Surrogate-model predictions

Crystal & Method & Remark & Work of separation W$_{sep}$ [J m⁻²] \\
\hline
Pm-3m YZn(100) on Fm-3m TiC(100) & ML-predicted r2SCAN+rVV10 & - & 2.7 \\
tetragonal CoSn$_{2}$ (110)/rutile-type IrO$_{2}$ (100) interface & ML-predicted r2SCAN+rVV10 & - & 2.4 \\
tetragonal Ta$_{2}$B (001)/hexagonal Co (0001) interface & ML-predicted r2SCAN+rVV10 & - & 5.1 \\
body-centered cubic Mo (110)/orthorhombic Pd$_{7}$Se$_{4}$ (010) interface & ML-predicted r2SCAN+rVV10 & - & 3.4 \\
cubic BaNbO$_{3}$ (100)/orthorhombic perovskite BaTiO$_{3}$ (100) interface & ML-predicted r2SCAN+rVV10 & this method failed a lab check: work of separation & 3.1 \\
Ca(111) on MoB(110) (α-MoB structure) & ML-predicted r2SCAN+rVV10 & this method has passed no lab check, and failed one on pairs that react & 2.5 \\
orthorhombic Cs$_{2}$Se$_{3}$ (010)/double perovskite Ca$_{3}$WO$_{6}$ (001) interface & ML-predicted r2SCAN+rVV10 & - & 0.5 \\
cubic ZrIr$_{3}$ (100)/tetragonal ThOS (001) interface & ML-predicted r2SCAN+rVV10 & this method failed a lab check: work of separation & 2.9 \\
hexagonal Re (0001)/trigonal GeO$_{2}$ (10$\bar{1}$1) interface & ML-predicted r2SCAN+rVV10 & this method failed a lab check: work of separation & 2.8 \\
Fm-3m Au(100) on I41/amd CaCrO4(101) & ML-predicted r2SCAN+rVV10 & this method failed a lab check: work of separation & 0.6 \\
t-HfO$_{2}$ (100)/orthorhombic ZnGeN$_{2}$ (010) interface & ML-predicted r2SCAN+rVV10 & - & 1.6 \\
cubic FeNi$_{3}$ (111)/rhombohedral AlF$_{3}$ (10$\bar{1}$1) interface & ML-predicted r2SCAN+rVV10 & this method failed a lab check: work of separation & 1 \\
tetragonal Nb$_{3}$B$_{2}$ (100)/tetragonal SnO$_{2}$ (110) interface & ML-predicted r2SCAN+rVV10 & this method failed a lab check: work of separation & 3.2 \\
Fm-3m Cu(111) on I4/mcm Mo5Si3(110) & ML-predicted r2SCAN+rVV10 & - & 3.5 \\
tetragonal Ta$_{2}$Ni (110)/hexagonal Sr (10$\bar{1}$0) interface & ML-predicted r2SCAN+rVV10 & - & 2.3 \\
hexagonal Ti (0001)/PbFCl-type LaSF (001) interface & ML-predicted r2SCAN+rVV10 & this method failed a lab check: work of separation & 2.2 \\